Predictions of a model fitted to DFT for materials that may not exist

NaIn2PS2 (space group I-4m2)
functional: ML-r2SCAN+rVV10
mean lattice thermal conductivity with one isotope of each element at 300 K by the Boltzmann equation in r2SCAN: 6.4 W/(m K)

orthorhombic Ba2MoO5 (space group P212121, No. 19), at a temperature of 300 K
functional: ML-r2SCAN+U
isotopically pure lattice thermal conductivity: 1.27 W/(m K)

rhombohedral AgZr2RhIrCuSn2 (space group R3m, No. 160)
functional: ML-r2SCAN+rVV10
mean lattice thermal conductivity with one isotope of each element at 300 K by the Boltzmann equation in r2SCAN: 0.91 W/(m K)

CaTa2O6 (space group Pbcn)
functional: ML-r²SCAN
mean lattice thermal conductivity with one isotope of each element at 300 K by the Boltzmann equation in r2SCAN: 4.6 W/(m K)

Nd6AlBTe2O18 (space group P63), at 300 K
functional: ML-r²SCAN
isotopically pure lattice thermal conductivity: 3.23 W/(m K)

triclinic CaZnGaAs2 (space group P1, No. 1), at a temperature of 300 K
functional: ML-r²SCAN
isotopically pure lattice thermal conductivity: 2.57 W/(m K)

monoclinic CuWO3 (space group C2/m, No. 12), at a temperature of 300 K
functional: ML-r²SCAN
isotopically pure lattice thermal conductivity: 3.6 W/(m K)

rhombohedral SrMg2Mo3O12 (space group R-3c, No. 167), temperature: 300
functional: ML-r²SCAN
mean lattice thermal conductivity with one isotope of each element at 300 K by the Boltzmann equation in r2SCAN: 0.93 W/(m K)

triclinic Lu2Ag2BiP2O12 (space group P1, No. 1), at a temperature of 300 K
functional: ML-r²SCAN
isotopically pure lattice thermal conductivity: 1.84 W/(m K)

cubic Lu2ZnSe4 (space group Fd-3m, No. 227)
functional: ML-r2SCAN+D4
mean lattice thermal conductivity with one isotope of each element at 300 K by the Boltzmann equation in r2SCAN: 4.8 W/(m K)

Y2CuO4 (space group Cmce), at 300 K
functional: ML-r2SCAN+U
isotopically pure lattice thermal conductivity: 7.1 W/(m K)

triclinic H26PtC16O7 (space group P-1, No. 2), at a temperature of 300 K
functional: ML-r2SCAN+rVV10
isotopically pure lattice thermal conductivity: 1.39 W/(m K)

ErTeI (space group Pmmn), at 300 K
functional: ML-r2SCAN+rVV10
isotopically pure lattice thermal conductivity: 2.45 W/(m K)

tetragonal RaSr2Mn2Si4O14 (space group P4/mmm, No. 123), at a temperature of 300 K
functional: ML-r2SCAN+U
isotopically pure lattice thermal conductivity: 3.00 W/(m K)

orthorhombic CsHoMnTe3 (space group Cmcm, No. 63), at a temperature of 300 K
functional: ML-r2SCAN+rVV10
isotopically pure lattice thermal conductivity: 1.13 W/(m K)

Ca2TaO3 (space group P-3m1), at 300 K
functional: ML-r2SCAN+U
isotopically pure lattice thermal conductivity: 18.1 W/(m K)